Estimates, from a fitted model

Each compound, then its ML-estimated band gap [eV]
GdNaTe2 is 2.1
Cu2TeS3 is 1.3
C4Se0.04S0.96Br2N2O4 is 3.2
Al2Si0.8Ge0.2Te is 1.6
GdAgAs2S6 is 1.8
BeSb2Zn2 is 0.48
Cu2LaSe4Ta is 1.5
Cs2WO0.4Cl5.6 (space group Fm-3m) is 1.3
ScV2NO5 is 2.1
Ga0.04Al0.96F3 is 11.2
In4Sn3Se0.96O11.04 is 2.6
In0.08Ga0.92Te is 1.5
MnNiO6Yb2 is 1.6
Br9IrLa2 is 2.6
Sr0.01K2Ca0.99P2O7 is 7.3
Cl5Cs3Cu is 2.1
B6As0.75Sr0.25 is 2.9
Rb0.99Cs0.01Sb is 0.75
CdCu2O6Te (space group I4/m) is 2.4
Cs0.9Rb0.1FeSiO4 is 3.2
Zn0.23Cd0.77Te is 1.6
GaS3 is 2.5
GdIn3P4Pd6S22 is 1.9
Al5AsC3 is 2.0